Surrogate-model predictions

formula & method & remark & ideal work of separation (W$_{sep}$) [J/m2] \\
\hline
Ta (110) on top of Ba$_4$Sb$_2$O (001) & ML-estimated r2SCAN+rVV10 & this method failed a lab check: work of separation & 1.35 \\